# A fitted model's guesses for possibly hypothetical materials

Crystal, Space group, System, Method, Remark, Result
Mg-Pd-Ga compound Mg3Pd4Ga4, Immm, -, ML-r²SCAN, -, "ε″ (interband, 1 eV) 49"
hafnium rhodium iridium arsenide (Hf2RhIrAs2), Pm, "point defect S_As, in the growth limit that most favours this defect", ML-r2SCAN with HSE06 band edges, further charges may be stable, E_form at the VBM (q = 0) 1.9 eV
cubic TbHg (110) deposited on hexagonal WC (10-10), -, -, ML-r2SCAN+rVV10, -, work function difference (film minus the substrate) -1.8 eV
GaP, F-43m, "Mn on Ga's site, in the growth that favours it most", ML-r2SCAN+rVV10 with HSE06 band edges, further charges may be stable, E_form at the VBM (q = 0) 1.1 eV
Au2 Ga1 Ir6 Si12, Cccm, -, ML-r²SCAN, -, bulk resistivity times mean free path along the axis where the product is largest 71 ×10⁻¹⁶ Ω m²
C2 In2 Mn1 O7, P-421m, -, ML-HSE06, -, maximum local moment m_max 4 μB
nickel platinum carbide (Ni3PtC), Pm-3m, -, ML-r²SCAN, -, spontaneous magnetization 0.16 T
cesium indium chromium chloride (Cs2InCrCl6), Fm-3m, -, ML-r2SCAN+U+rVV10 shifted to the HSE06 gap, -, refractive index n (λ = 589 nm) 2.2
yttrium cobalt chromium oxide (Y2CoCrO6), R-3, temp. 300 K, ML-r2SCAN+U, -, cutoff frequency for 50% of the phonon heat transport 87 1/cm
Br1 Cu2 N3 O12, P1, -, ML-r2SCAN+U and HSE06, -, infrared intensity sum 12154 km/mol
As1 Li1 P2 S6, C2/c, -, ML-r2SCAN+rVV10, -, n-type DOS effective mass 3 m₀
SrCeGa2In2, P63/mmc, -, ML-r²SCAN, -, universal anisotropic index 0.5
C1 Hf1 Nb1 P1, P63mc, -, ML-r²SCAN, -, "ε″ (interband, 1.5 eV) 26"
Sb1 Se2 Y3, Immm, -, ML-r2SCAN+rVV10, -, ρλ 16 ×10⁻¹⁶ Ω m²
Br3 Cl2 P1, Fdd2, -, ML-r2SCAN+rVV10, -, average volume per atom 31 Å³ per atom
C6H7N3O2, P21/c, -, ML-r2SCAN+rVV10 shifted to the HSE06 gap, -, long-wavelength limit of the optical refractive index n∞ 1.8
Mn5AlInFeO14, P321, -, ML-r2SCAN+U, -, tensile modulus 259 GPa
Pt-Rh-Pd compound PtRh2Pd, R-3m, -, ML-r²SCAN, -, solar-weighted absorptance of an optically thick sample 17 %
I41/amd ScPO4(110) on Fm-3m PbTe(100), -, -, ML-r2SCAN+rVV10 with HSE06 band edges, -, ΔEc (film relative to the substrate) 1.9 eV
I1 O2 Pb6, Pnnm, -, ML-r²SCAN, -, C11 37 GPa
Ag-Ga-In compound AgGa2In9, P4/mmm, -, ML-r²SCAN, -, "ε″ (interband, 0.5 eV) 162"
Al1 As1 Cd1 Se1, P3m1, -, ML-r2SCAN shifted to the HSE06 gap, -, V-number 9
Mg2 Se1 Te1, P3m1, "point defect V_Mg, in the growth limit that most favours this defect", ML-r2SCAN+rVV10 with HSE06 band edges, further charges may be stable, E_form at the VBM (q = -1) 3.1 eV
Co2 Hf1 Pt1 Sb10 Zr2, Pbam, -, ML-r²SCAN, -, ε2 at 633 nm 29
As6 La2 O18 Rb9 Sc1, P-3m1, -, ML-r²SCAN, -, estimated dE_g^dir/d ln V 0.0 eV
barium cobalt tin nitride (Ba2Co2Sn2N), C2/m, -, ML-r²SCAN, -, E_form (SOC) -0.5 eV atom⁻¹
barium lanthanum copper arsenide (BaLaCu2As2), P-3m1, -, ML-r2SCAN+rVV10, -, absorption cross section per unit volume of a small sphere in water from 400 to 700 nm 14 μm²/μm³
Ca-Ga-In compound Ca8GaIn2, Immm, -, ML-r²SCAN, -, Re(ε) at 633 nm -6
LaSc2TeV, P4/mmm, -, ML-r²SCAN, -, C11 105 GPa
cuprite Cu2O (110) deposited on tetragonal CuInSe2 (101), -, -, ML-r2SCAN+rVV10, -, interfacial dipole shift -0.6 eV
Au3 Ba2 Ge4 Si1, P-4m2, -, ML-r²SCAN, -, ε2 at 633 nm 17
calcium gallium oxide (CaGa2O4), Pnma, point defect Be_Ga, "ML-r2SCAN, against HSE06's band edges", -, distance of the deepest charge transition level from the closer band edge 1.4 eV